Surrogate-model predictions

| compound | theory | remark | W_sep [J/m2] |
|---|---|---|---|
| fcc Pt (110) on a cubic RuS2 (100) substrate | ML-estimated r²SCAN+rVV10 | this method failed a lab check: work of separation | 2.54 |
| orthorhombic ScGe (001) on a tetragonal Ba2TiSi2O8 (110) substrate | ML-estimated r²SCAN+rVV10 | this method failed a lab check: work of separation | 1.58 |
| Fm-3m DyH2(111) on I4/m Nb5Te4(110) | ML-estimated r²SCAN+rVV10 | - | 1.23 |
| hexagonal LaZn5 (11-21) on a γ′-Cu3Al (100) substrate | ML-estimated r²SCAN+rVV10 | - | 2.79 |